Output of a DFT surrogate:

Crystal  Functional  Remark  Electron barrier from the first layer into the second [eV]
β-Al1.5In0.5O3/β-Ga2O3 on β-AlIn0.25Ga0.75O3(−201)  an ML model of a dielectric-dependent hybrid with spin–orbit coupling  this method failed a lab check  -1.00
β-Al0.75In0.5Ga0.75O3–β-AlInxGa1−xO3 (x = 0.5) heterointerface on β-In0.5Ga1.5O3(001)  an ML model of a dielectric-dependent hybrid with spin–orbit coupling  this method failed a lab check  0.07
NaxAg1−xSbO3 (x = 0.5)–AgTaO3 heterointerface on LaAl0.75Ga0.25O3(001)  an ML model of a dielectric-dependent hybrid with spin–orbit coupling  this method failed a lab check  1.58
NaTaO3–BaxSr1−xTiO3 (x = 0.5) heterointerface on SrTiO3(001)  an ML model of a dielectric-dependent hybrid with spin–orbit coupling  this method failed a lab check  -0.48
AgNbO3–BaxPb1−xTiO3 (x = 0.5) heterointerface on SrTiO3(001)  an ML model of a dielectric-dependent hybrid with spin–orbit coupling  this method failed a lab check  0.42
LaAl0.75Lu0.25O3/BiSc0.5Lu0.5O3 on La0.5Bi0.5Al0.5Sc0.5O3(001)  an ML model of a dielectric-dependent hybrid with spin–orbit coupling  this method failed a lab check  -1.57
BaTiO3–LaAlxY1−xO3 (x = 0.5) heterointerface on K0.5Ag0.5TaO3(001)  an ML model of a dielectric-dependent hybrid with spin–orbit coupling  this method failed a lab check  3.24
β-Al0.75In0.5Ga0.75O3–β-(AlxGa1−x)2O3 (x = 0.75) heterointerface on β-Al0.25Ga1.75O3(−201)  an ML model of a dielectric-dependent hybrid with spin–orbit coupling  this method failed a lab check  1.08